Compound, Space group, Method, Remark, Result
TiS/Cd₂SeTe(001) Schottky contact, -, ML-r2SCAN, -, interfacial energy per unit area (γ_int) 0.37 J/m^2
a-SiO₂/TlO_x/a-HfO₂ (3.6×10¹⁴ Tl atoms/cm² in the interlayer), -, ML-r2SCAN, a learned potential made the glass; this method failed a lab check; the HfO2 is largely crystalline, threshold-voltage change (ΔVTH) -1.157 V
Na(110) on Al2O3(01−12) (corundum structure), -, ML-r2SCAN+rVV10 with HSE06 band edges, -, electron barrier height 2.90 eV
In₀.₁₂₅Al₀.₆₂₅Ga₀.₂₅As₀.₅Sb₀.₅–AlSb₀.₃₇₅As₀.₆₂₅ heterointerface on GaSb(001), -, ML-HSE06 with spin–orbit coupling, this method failed a lab check, conduction-band offset (AlAs₀.₆₂₅Sb₀.₃₇₅ minus In₀.₁₂₅Al₀.₆₂₅Ga₀.₂₅As₀.₅Sb₀.₅) -0.10 eV
CaSiO₃, P2₁/c, ML-r2SCAN, -, high-frequency dielectric constant ε∞ 2.73
"amorphous HfO₂–Y₂O₃–Al₂O₃ (74.2 mol% HfO₂, 16.4 mol% Y₂O₃, 9.4 mol% Al₂O₃)", -, ML-r2SCAN, a learned potential made the glass, total dielectric constant (electronic + ionic) 17.8
AlV₃Sn₂Se₃, P3̄m1, ML-r2SCAN+rVV10, -, enthalpy of formation -0.55 eV per atom
β-Ga₁.₂₅Al₀.₇₅O₃–β-Ga₁.₇₅In₀.₂₅O₃ heterointerface on β-Al₁.₂₅Ga₀.₇₅O₃(001), -, an ML model of a dielectric-dependent hybrid with spin–orbit coupling, this method failed a lab check, valence-band offset (β-Al₀.₇₅Ga₁.₂₅O₃ minus β-In₀.₂₅Ga₁.₇₅O₃) -0.14 eV
"amorphous Al₂O₃–TiO₂–Ta₂O₅ (85 mol% Al₂O₃, 13.1 mol% TiO₂, 1.9 mol% Ta₂O₅)", -, ML-r2SCAN with HSE06's shift, a learned potential made the glass; this method failed a lab check, estimated E_Tauc 4.36 eV
Mn₃Si(112̄0) surface, P6₃/mmc, ML-r2SCAN, -, work function 3.99 eV
C₇H₁₅BrP₂O, P2₁, ML-r2SCAN+rVV10, -, electron effective mass m* 3.1 m0
SiO₂(100) (rutile structure)/Cu(001) interface, -, ML-r2SCAN+rVV10 with HSE06 band edges, -, electron barrier height 2.26 eV
"a-SiO₂/(Ga,Sn)Ox/a-HfO₂ (Ga:Sn = 75:25 in the interlayer)", -, ML-r2SCAN, a learned potential made the glass; this method failed a lab check; the HfO2 is largely crystalline, threshold-voltage change (ΔVTH) 0.082 V
La4Ni2Ru, I-42d, ML-r2SCAN+rVV10, -, enthalpy of formation -0.22 eV per atom
CuGaF₆, R3̄, ML-r2SCAN and HSE06, -, low-frequency dielectric constant 6.8
P4/nmm ZrSiSe(001) on Pc Ag2ZnSiS4(010), -, ML-r2SCAN+rVV10 with HSE06 band edges, this method failed a lab check, electron barrier height 1.25 eV